These calculated values have been blurred a little, so none is exact

monoclinic HfO2 [P21/c], nearest-neighbor pair of Si substituting for Hf and N substituting for O | approximate HSE06 (remark: N_O–Si_Hf(+4) has rearranged away from the named sites) | energy of the +4/+3 transition above the valence band top 0.94 eV
wurtzite GaN [P63mc], complex of substitutional Cd on the Ga sublattice and a Be atom at an interstitial site | approximate HSE06 | pair binding energy (Cd_Ga(-1) + Be_i(+2) → Cd_Ga–Be_i(+1)) 1.17 eV
diamond cubic Si [Fd-3m], nearest-neighbour pair of the In_Si substitutional defect and In on the Si sublattice | approximate HSE06 | pair binding energy for a Fermi level at the valence band's top 0.88 eV
α-Al2O3, missing oxygen atom beside a carbon atom occupying an oxygen site | approximate HSE06 (remark: the host may rearrange around C_O–v_O(+8); C_O–v_O(+8) may not be converged; C_O(+6) may not be converged) | pair binding energy at total charge +8 -3 eV
wurtzite AlN, O on N's site next to a vacancy of Al | approximate HSE06 | -1/-2 charge-state transition energy above the VBM 2.31 eV
α-quartz SiO2 [P3221], C on Si's site next to interstitial Li | approximate HSE06 (remark: C_Si–Li_i can rearrange into a lower defect) | energy gain upon C_Si(0) + Li_i(+1) → C_Si–Li_i(+1) 0.43 eV
4H-SiC [P63mc], complex of Mg in place of one Si atom and a V_Si vacancy | approximate HSE06 (remark: Mg_Si–v_Si(-3) can rearrange into a lower defect; Mg_Si–v_Si can rearrange into a lower defect; v_Si can rearrange into a lower defect) | complex binding energy, Mg_Si(-2) + v_Si(-1) → Mg_Si–v_Si(-3) -1.08 eV